Machine-learning estimates, not calculations

- zinc-blende AlAs in F-43m, Sb at a site normally held by Al and one Sc atom in place of a host Al atom side by side: estimated HSE06 (remark: shallow levels aren't counted) ε(+1/0) − E_V 1.3 eV
- α-SnO in P4/nmm, nearest-neighbor pair of interstitial fluorine and molybdenum at a tin site: ML-predicted HSE06 (remark: shallow levels aren't counted) transition level above valence band (+1/0) 0.58 eV